CdₓMg₁₋ₓS (x = 0.75)/Al₀.₁₈₇₅Ga₀.₈₁₂₅As₀.₃₁₂₅Sb₀.₆₈₇₅ heterostructure, (001) orientation, at the in-plane lattice constant of Si₀.₃₇₅Ge₀.₆₂₅ by ML-HSE06 + spin-orbit coupling (remark: this method failed a lab check) => conduction band offset of Al₀.₁₈₇₅Ga₀.₈₁₂₅As₀.₃₁₂₅Sb₀.₆₈₇₅ with respect to Cd₀.₇₅Mg₀.₂₅S 0.6 eV
In₀.₃₇₅Ga₀.₆₂₅As₀.₇₅P₀.₂₅/AlₓGa₁₋ₓSb (x = 0.4375) heterostructure, (001) orientation, at the in-plane lattice constant of GaSb by ML-HSE06 + spin-orbit coupling (remark: this method failed a lab check) => conduction band offset of Al₀.₄₃₇₅Ga₀.₅₆₂₅Sb with respect to In₀.₃₇₅Ga₀.₆₂₅As₀.₇₅P₀.₂₅ 1.1 eV
GaAs/In₀.₆₂₅Ga₀.₃₇₅As₀.₅P₀.₅ heterostructure, (001) orientation, at the in-plane lattice constant of InP by ML-HSE06 + spin-orbit coupling (remark: this method failed a lab check) => conduction band offset of In₀.₆₂₅Ga₀.₃₇₅As₀.₅P₀.₅ with respect to GaAs 0.0 eV
GaAs₁₋ₓSbₓ (x = 0.9375)/Zn₀.₄₃₇₅Mg₀.₅₆₂₅S₀.₅₆₂₅Te₀.₄₃₇₅ heterostructure, (001) orientation, at the in-plane lattice constant of ZnSe by ML-HSE06 + spin-orbit coupling (remark: this method failed a lab check) => conduction band offset of Zn₀.₄₃₇₅Mg₀.₅₆₂₅S₀.₅₆₂₅Te₀.₄₃₇₅ with respect to GaAs₀.₀₆₂₅Sb₀.₉₃₇₅ 0.2 eV
InₓGa₁₋ₓP (x = 0.25)/GaP heterostructure, (110) orientation, at the in-plane lattice constant of GaAs₀.₄₃₇₅P₀.₅₆₂₅ by ML-HSE06 + spin-orbit coupling (remark: this method failed a lab check) => conduction band offset of GaP with respect to In₀.₂₅Ga₀.₇₅P 0.0 eV
HgₓMg₁₋ₓTe (x = 0.0625)/MgS₁₋ₓSeₓ (x = 0.5625) heterostructure, (001) orientation, at the in-plane lattice constant of InP by ML-HSE06 + spin-orbit coupling (remark: this method failed a lab check) => conduction band offset of MgS₀.₄₃₇₅Se₀.₅₆₂₅ with respect to Hg₀.₀₆₂₅Mg₀.₉₃₇₅Te -0.1 eV
InₓGa₁₋ₓN (x = 0.1875)/CdₓZn₁₋ₓO (x = 0.0625) heterostructure, (0001) orientation, at the in-plane lattice constant of AlN by ML-HSE06 + spin-orbit coupling (remark: this method failed a lab check) => conduction band offset of Cd₀.₀₆₂₅Zn₀.₉₃₇₅O with respect to In₀.₁₈₇₅Ga₀.₈₁₂₅N 0.0 eV
In₀.₈₇₅Ga₀.₁₂₅As₀.₈₁₂₅P₀.₁₈₇₅/In₀.₆₂₅Ga₀.₃₇₅As₀.₅₆₂₅Sb₀.₄₃₇₅ heterostructure, (001) orientation, at the in-plane lattice constant of InAs by ML-HSE06 + spin-orbit coupling (remark: this method failed a lab check) => conduction band offset of In₀.₆₂₅Ga₀.₃₇₅As₀.₅₆₂₅Sb₀.₄₃₇₅ with respect to In₀.₈₇₅Ga₀.₁₂₅As₀.₈₁₂₅P₀.₁₈₇₅ 0.2 eV
HgₓZn₁₋ₓSe (x = 0.5)/InₓAl₁₋ₓAs (x = 0.0625) heterostructure, (001) orientation, at the in-plane lattice constant of GaAs by ML-HSE06 + spin-orbit coupling (remark: this method failed a lab check) => conduction band offset of In₀.₀₆₂₅Al₀.₉₃₇₅As with respect to Hg₀.₅Zn₀.₅Se 1.1 eV
Si₁₋ₓGeₓ (x = 0.09375)/Si₁₋ₓGeₓ (x = 0.21875) heterostructure, (001) orientation, at the in-plane lattice constant of Si by ML-HSE06 + spin-orbit coupling (remark: this method failed a lab check) => conduction band offset of Si₀.₇₈₁₂₅Ge₀.₂₁₈₇₅ with respect to Si₀.₉₀₆₂₅Ge₀.₀₉₃₇₅ 0.0 eV
AlₓGa₁₋ₓAs (x = 0.3125)/InₓAl₁₋ₓAs (x = 0.875) heterostructure, (001) orientation, at the in-plane lattice constant of GaAs by ML-HSE06 + spin-orbit coupling (remark: this method failed a lab check) => conduction band offset of In₀.₈₇₅Al₀.₁₂₅As with respect to Al₀.₃₁₂₅Ga₀.₆₈₇₅As -0.7 eV
GaSb/Al₀.₈₇₅Ga₀.₁₂₅As₀.₁₂₅Sb₀.₈₇₅ heterostructure, (001) orientation, at the in-plane lattice constant of GaSb by ML-HSE06 + spin-orbit coupling (remark: this method failed a lab check) => conduction band offset of Al₀.₈₇₅Ga₀.₁₂₅As₀.₁₂₅Sb₀.₈₇₅ with respect to GaSb 0.4 eV
ZnS/InₓAl₁₋ₓAs (x = 0.625) heterostructure, (001) orientation, at the in-plane lattice constant of InP by ML-HSE06 + spin-orbit coupling (remark: this method failed a lab check) => conduction band offset of In₀.₆₂₅Al₀.₃₇₅As with respect to ZnS -0.2 eV
GaAs0.3125Sb0.6875/InAs on InAs(001) by ML-HSE06 + spin-orbit coupling (remark: this method failed a lab check) => conduction band offset of InAs with respect to GaAs₀.₃₁₂₅Sb₀.₆₈₇₅ -0.6 eV
GaAs/In₀.₁₂₅Al₀.₆₂₅Ga₀.₂₅As₀.₄₃₇₅Sb₀.₅₆₂₅ heterostructure, (110) orientation, at the in-plane lattice constant of GaAs by ML-HSE06 + spin-orbit coupling (remark: this method failed a lab check) => conduction band offset of In₀.₁₂₅Al₀.₆₂₅Ga₀.₂₅As₀.₄₃₇₅Sb₀.₅₆₂₅ with respect to GaAs 0.0 eV
GaAs₁₋ₓSbₓ (x = 0.9375)/HgₓMg₁₋ₓS (x = 0.3125) heterostructure, (001) orientation, at the in-plane lattice constant of GaP by ML-HSE06 + spin-orbit coupling (remark: this method failed a lab check) => conduction band offset of Hg₀.₃₁₂₅Mg₀.₆₈₇₅S with respect to GaAs₀.₀₆₂₅Sb₀.₉₃₇₅ -0.2 eV